Properties predicted by machine learning for real and hypothetical materials (not simulated directly):

ML-DFT (r2SCAN) gives TiCd2Ge4Te7Se (space group Cc) (remark: without LO-TO splitting) a highest-frequency Γ mode without LO–TO splitting of 246 cm⁻¹.
ML-hybrid DFT (HSE06) gives Co6O14Sr5 (space group P21/c) (remark: without LO-TO splitting) a highest-frequency Γ mode without LO–TO splitting of 723 cm⁻¹.
ML-r2SCAN+rVV10 predicts that KBa3Ge3AsP4 (space group Pmc21) has an average electron effective mass of 0.5 mₑ.
ML-r2SCAN+rVV10 gives BaSiY (space group I4/mmm) a plasma energy of 1.6 eV.
ML-r2SCAN+rVV10 predicts that a pair of As_Sb and Sb_As antisite defects in As2B5Sb5 (space group C2/m) (charge: 0) has a formation energy of a close antisite pair of 0.0 eV.
ML-r2SCAN+rVV10 predicts that the La2BiO2(103) [I4/mmm]/Ti2AlC(0001) [P63/mmc] interface (remark: this method failed a lab check) has a W_sep of 2.5 J m-2.
ML-DFT (r2SCAN) predicts that BaLi2O7P2 (space group P-1) has a K0 of 56 GPa.
ML-DFT (r2SCAN) predicts that Pa2Pt (space group Pnma) has a rigidity modulus of 38 GPa.